{"compound": "Ni₂Au₂Sr", "space_group": "#129", "method": "ML-r2SCAN", "vibrational free energy at 50 K [meV atom⁻¹]": 21.4}
{"compound": "ScPdBi", "space_group": "F-43m", "method": "ML-r2SCAN", "vibrational free energy at 50 K [meV atom⁻¹]": 24.8}
{"compound": "Ta₂NiCuTe₄", "space_group": "#121", "method": "ML-r2SCAN+rVV10", "vibrational free energy at 50 K [meV atom⁻¹]": 24.6}
{"compound": "UKO₃F", "space_group": "#11", "method": "ML-r2SCAN", "vibrational free energy at 50 K [meV atom⁻¹]": 51.5}
{"compound": "MgAg₂F₆", "space_group": "#2", "method": "ML-r2SCAN+U", "vibrational free energy at 50 K [meV atom⁻¹]": 46.4}
{"compound": "ScNi9Ge2", "space_group": "P4/mmm", "method": "ML-r2SCAN", "vibrational free energy at 50 K [meV atom⁻¹]": 36.3}
{"compound": "FeCaO₂Br", "space_group": "#12", "method": "ML-r2SCAN+U", "vibrational free energy at 50 K [meV atom⁻¹]": 51.4}
{"compound": "Zn2FeTe3", "space_group": "Cc", "method": "ML-r2SCAN+rVV10", "vibrational free energy at 50 K [meV atom⁻¹]": 23.2}
{"compound": "TaScO₄", "space_group": "#88", "method": "ML-r2SCAN", "vibrational free energy at 50 K [meV atom⁻¹]": 70.5}
{"compound": "Sn₂Nb₂TiO₁₁", "space_group": "#31", "method": "ML-r2SCAN", "vibrational free energy at 50 K [meV atom⁻¹]": 71.0}
{"compound": "CdPd2Te6", "space_group": "C2/m", "method": "ML-r2SCAN", "vibrational free energy at 50 K [meV atom⁻¹]": 18.2}
{"compound": "MoFeO₄", "space_group": "#74", "method": "ML-r2SCAN+U", "vibrational free energy at 50 K [meV atom⁻¹]": 68.9}
{"compound": "BaCuAs", "space_group": "P63/mmc", "method": "ML-r2SCAN+rVV10", "vibrational free energy at 50 K [meV atom⁻¹]": 21.3}
{"compound": "CdTaAsO6", "space_group": "P-31c", "method": "ML-r2SCAN", "vibrational free energy at 50 K [meV atom⁻¹]": 71.4}
{"compound": "Ti2CN", "space_group": "P4/mmm", "method": "ML-r2SCAN", "vibrational free energy at 50 K [meV atom⁻¹]": 79.1}
{"compound": "NaBr", "space_group": "Fm-3m", "method": "ML-r2SCAN", "vibrational free energy at 50 K [meV atom⁻¹]": 20.2}
{"compound": "GaRbH₄", "space_group": "#63", "method": "ML-r2SCAN", "vibrational free energy at 50 K [meV atom⁻¹]": 129.6}
{"compound": "SrCo₂Mn₂O₈", "space_group": "#148", "method": "ML-r2SCAN+U", "vibrational free energy at 50 K [meV atom⁻¹]": 77.1}
{"compound": "Mn₂Hf₃Ca₂O₁₃", "space_group": "#1", "method": "ML-r2SCAN", "vibrational free energy at 50 K [meV atom⁻¹]": 66.0}
{"compound": "Cd2Ni3B4Rh3", "space_group": "P3", "method": "ML-r2SCAN", "vibrational free energy at 50 K [meV atom⁻¹]": 51.7}
{"compound": "Mn₂O₄F", "space_group": "#9", "method": "ML-r2SCAN+U", "vibrational free energy at 50 K [meV atom⁻¹]": 73.9}
{"compound": "AlNa₃As₂", "space_group": "#72", "method": "ML-r2SCAN", "vibrational free energy at 50 K [meV atom⁻¹]": 29.4}
{"compound": "Cu₃Ga₁₂In₅Al₂S₂₈", "space_group": "#7", "method": "ML-r2SCAN+rVV10", "vibrational free energy at 50 K [meV atom⁻¹]": 40.2}